{"formula": "C8H6MoO3", "sg": "P21/c", "xc": "ML-r2SCAN+rVV10", "estimated Eg [eV]": 2.55}
{"formula": "CeNi2Al3", "sg": "P6/mmm", "xc": "ML-r²SCAN", "estimated Eg [eV]": 0.00}
{"formula": "Hf4Ru5In", "sg": "No. 123", "xc": "ML-r²SCAN", "estimated Eg [eV]": 0.00}
{"formula": "C10H11Cl4CuN3", "sg": "No. 2", "xc": "ML-r2SCAN+rVV10", "estimated Eg [eV]": 1.34}